Surrogate-model predictions

compound & method & remark & work of separation [J/m²] \\
\hline
tetragonal MoO$_2$ (001)/FeRh (100) interface & estimated r2SCAN+rVV10 & - & 3.2 \\
Pm-3n V3Si(111) on P-3m1 MgBr2(0001) & estimated r2SCAN+rVV10 & this method failed a lab check: work of separation & 0.7 \\
TiIr$_3$ (100)/V$_2$MoO$_8$ (010) interface & estimated r2SCAN+rVV10 & this method failed a lab check: work of separation & 3.8 \\
V (110)/CuAl2-structured Ni$_2$B (112) interface & estimated r2SCAN+rVV10 & this method has passed no lab check, and failed one on pairs that react & 5.4 \\
Ni$_3$Si (111)/SmRh (110) interface & estimated r2SCAN+rVV10 & - & 3.2 \\
HfTe$_2$ (0001)/Rh (100) interface & estimated r2SCAN+rVV10 & - & 1.7 \\
Pm-3n Mo3Si(100) on P-1 Ca2V2O7(100) & estimated r2SCAN+rVV10 & this method failed a lab check: work of separation & 1.7 \\
R-3c LaAlO3(11-20) on P2/c InNbO4(110) & estimated r2SCAN+rVV10 & - & 2.2 \\
V (110)/Ga-ended 211 MAX-structured Ti$_2$GaC (0001) interface & estimated r2SCAN+rVV10 & this method has passed no lab check, and failed one on pairs that react & 4 \\
V$_5$Si$_3$ (100)/NiSb$_2$ (101) interface & estimated r2SCAN+rVV10 & - & 3.1 \\
Ba$_2$ZrO$_4$ (001)/ZnSe (110) interface & estimated r2SCAN+rVV10 & - & 0.5 \\
La$_2$BiO$_2$ (101)/InP (110) interface & estimated r2SCAN+rVV10 & this method failed a lab check: work of separation & 0.9 \\
Mg (0001)/CdCl$_2$ (0001) interface & estimated r2SCAN+rVV10 & this method failed a lab check: work of separation & 0.1 \\
CaZrO$_3$ (010)/ZnSe (110) interface & estimated r2SCAN+rVV10 & - & 0.9 \\
P42/mnm TiO2(101) on C2/c CaGa4O7(100) & estimated r2SCAN+rVV10 & - & 2.1 \\
Ag (110)/YB$_6$ (110) interface & estimated r2SCAN+rVV10 & - & 2.2 \\